Estimated by a model fitted to DFT

hexagonal gallium nitride, Ga-site Hf adjacent to Ga-site Mo | surrogate HSE06 (remark: shallow levels aren't counted) | transition level above valence band (+4/+3): 0.3 eV